{"compound": "Ni3Si on AlGaN2(000-1)", "method": "ML-r²SCAN", "interface energy [J/m²]": 2.16}
{"compound": "GaN (000-1) covered by Pt3In", "method": "ML-r²SCAN", "interface energy [J/m²]": 0.81}
{"compound": "LaRu2 on AlGaSb2(001)", "method": "ML-r²SCAN", "interface energy [J/m²]": -1.05}
{"compound": "AlGaN2 (0001) covered by AuSb2", "method": "ML-r²SCAN", "interface energy [J/m²]": 1.48}
{"compound": "c-BN (001) covered by Ir2P", "method": "ML-r²SCAN", "interface energy [J/m²]": 3.98}
{"compound": "PtGe on AlAs(110)", "method": "ML-r²SCAN", "interface energy [J/m²]": 0.63}
{"compound": "Ge (001) covered by ScB12", "method": "ML-r²SCAN", "interface energy [J/m²]": 1.52}
{"compound": "Si (111) covered by LaH2, with Te segregated at the interface", "method": "ML-r²SCAN", "interface energy [J/m²]": -0.23}